Machine-learning estimates, not calculations

I-42m Cu2CdSnS4(001) on P41212 MgAs4(100) | ML-estimated r2SCAN+rVV10 | separation work: 0.71 J/m2
tetragonal PdHg(110) on top of trigonal silica(10-10) | ML-estimated r2SCAN+rVV10 (remark: this method failed a lab check: work of separation) | separation work: 1.53 J/m2